(102) orthorhombic SnScAuS₃ surface (space group Pnma), from the bulk band edges
functional: ML-r2SCAN+rVV10
ionization potential: 5.11 eV

orthorhombic WScB₄ (space group Cmmm)
functional: ML-r²SCAN
predicted band gap: 0.00 eV

triclinic C₁₅H₁₆INO (space group P1̄)
functional: ML-HSE
predicted band gap: 3.76 eV

TiSi on ZnO(0001)
functional: ML-r²SCAN
interfacial energy σ: -1.74 J m⁻²